About these data: all values are estimated by a machine-learned model of the named method and are neither calculated nor measured. Some random noise has been added.

Question: For a single Co interstitial at the interface between Nb6C5 (relaxed from COD 1536531) and Si(111) (remark: an idealized interface), what is the interfacial dopant segregation energy in ML-predicted r²SCAN? Answer: -2.2 eV.
Our ML-predicted r²SCAN estimate of the interfacial segregation energy for a single Al atom replacing Si at the boundary between Si(111) and a film of Rh2Sn (remark: an idealized interface) is -1.6 eV.
In ML-predicted r²SCAN, the best-site segregation energy (interface minus semiconductor interior) associated with Sn occupying one Si site at the plane of contact between a-Ga2O3 and Si3Ge(001) (remark: an idealized interface; a learned potential made the glass) is about -0.3 eV.
In the case of substitutional Sb placed at the V2B3-on-Si(001) interface (remark: an idealized interface), the interfacial dopant segregation energy from ML-predicted r²SCAN is about -0.77 eV.
With ML-predicted r²SCAN, the interface segregation energy (lowest-energy interface site minus semiconductor bulk site) for interstitial Ni at the interface between Y2Au (relaxed from COD 2018284) and Ge(001) (remark: an idealized interface) is -1.92 eV.
Using ML-predicted r²SCAN, we find that the best-site segregation energy (interface minus semiconductor interior) for interstitial Pt at the boundary between Si(001) and a film of HfGe2 (C49) (remark: an idealized interface) is about -1.8 eV.
